This document contains no calculations or measurements, only machine-learned estimates of what each named method would give. Some random noise has been added.

In this work, the interface segregation energy for the HfGe/germanium(110) heterointerface hosting an interstitial Nb atom (remark: an idealized interface) at the ML-predicted DFT (r2SCAN) level is -3.17 eV.
For reference, the ML-predicted DFT (r2SCAN) segregation energy per atom (most stable interface position minus a position inside the semiconductor) for Sn on a host lattice site where Nb6C5 meets silicon(111) (remark: an idealized interface) is about -0.3 eV.
We report the ML-predicted DFT (r2SCAN) interface segregation energy (lowest-energy interface site minus semiconductor bulk site) for a single Be atom replacing Si at the cobalt disilicide/SiGe(001) interface (remark: an idealized interface) as about -0.6 eV.
Evaluating the segregation energy (negative when the best interface site is more stable than a site inside the semiconductor) for Ga on a host lattice site at the interface of SiGe(110) with an overlayer of ruthenium (remark: an idealized interface) with ML-predicted DFT (r2SCAN) gives about -0.33 eV.
What does ML-predicted DFT (r2SCAN) give for the dopant segregation energy (best interface site relative to the semiconductor interior, negative if the interface is preferred) of the Mn interstitial at an interface site in the YGe (CrB type)/SiGe(001) stack (remark: an idealized interface)? -2.0 eV.
